{"compound": "C11H7NO6", "space_group": "P-1", "method": "ML-r2SCAN+rVV10", "m_h [m_0]": 8.7}
{"compound": "Pb2S5", "space_group": "C2", "method": "ML-r²SCAN", "m_h [m_0]": 0.68}
{"compound": "Al7CuMo2O14", "space_group": "Cc", "method": "ML-r²SCAN", "m_h [m_0]": 12.7}
{"compound": "BiAsSe3S2", "space_group": "Pnma", "method": "ML-r2SCAN+rVV10", "m_h [m_0]": 1.05}
{"compound": "Ni2In2O5", "space_group": "P-3m1", "method": "ML-r2SCAN+U", "m_h [m_0]": 3.4}
{"compound": "Tl2PbMnCl6", "space_group": "R-3", "method": "ML-r2SCAN+U+rVV10", "m_h [m_0]": 1.71}
{"compound": "NiFeSbO5", "space_group": "C2/c", "method": "ML-r2SCAN+U", "m_h [m_0]": 4.5}
{"compound": "PbHfO4", "space_group": "I41md", "method": "ML-r²SCAN", "m_h [m_0]": 1.78}
{"compound": "InSr2(SO4)2(OH)·H2O", "space_group": "Cm", "method": "ML-r2SCAN+U", "m_h [m_0]": 8.0}
{"compound": "SrTi3O4", "space_group": "P-1", "method": "ML-r2SCAN+U", "m_h [m_0]": 2.55}
{"compound": "TiCrCd2FeO9", "space_group": "P-1", "method": "ML-r2SCAN+U+rVV10", "m_h [m_0]": 4.4}
{"compound": "CaPtF6", "space_group": "P-31c", "method": "ML-r²SCAN", "m_h [m_0]": 11.7}
{"compound": "AgAl3As2S2", "space_group": "P-4m2", "method": "ML-HSE06 with spin-orbit coupling where it matters, averaged at 300 K, over all directions", "average hole effective mass (HSE06) [m_0]": 0.96}
{"compound": "Th2ZnS3O6", "space_group": "P21/c", "method": "ML-r²SCAN", "m_h [m_0]": 1.86}
{"compound": "Ca5Sn2As6", "space_group": "Pbam", "method": "ML-r2SCAN+rVV10", "m_h [m_0]": 0.42}
{"compound": "NdBeB2ON3", "space_group": "P31c", "method": "ML-r²SCAN", "m_h [m_0]": 1.07}